formula  symmetry  system  method  heat capacity weighted anharmonic linewidth percent of frequency
Cd4Te3S  P-43m  at 300 K  ML-r²SCAN  2.70
SrTh(PO₄)₂  C2/c  calculated at 300 K  ML-r²SCAN  2.47
Ba₃Cu₂Fe₂O₅Se₂  I4/mmm  calculated at 300 K  ML-r²SCAN  6.03
CuHfO₃  R3c  calculated at 300 K  ML-r²SCAN  2.16
Hf7MoO16  P-1  at 300 K  ML-r²SCAN  1.49
LaNbO₄ (lanthanum orthoniobate)  P2/c  calculated at 300 K  ML-r2SCAN+U  2.19
LaNiO₂(O₂)  P2₁/c  calculated at 300 K  ML-r²SCAN  2.33
Ga2Ge2O7  Fd-3m  at 300 K  ML-r²SCAN  6.16
La(CN₂)Br  P2₁/c  calculated at 300 K  ML-r²SCAN  1.98
Ho₂Se₃ (diholmium triselenide)  Fddd  calculated at 300 K  ML-r2SCAN+rVV10  1.26
Sr₄BeSi₃B₂O₁₄  P1  calculated at 300 K  ML-r²SCAN  1.76
NaTaWO6  R3  at 300 K  ML-r²SCAN  2.72
La3AlMgTe7  P63  at 300 K  ML-r2SCAN+rVV10  1.88
Lu₂UO₆  C2/c  calculated at 300 K  ML-r²SCAN  2.59
Sc₂FeP₂S₉  P1̄  calculated at 300 K  ML-r2SCAN+rVV10  2.41
Pb₂CdS₃  Pnma  calculated at 300 K  ML-r2SCAN+rVV10  5.18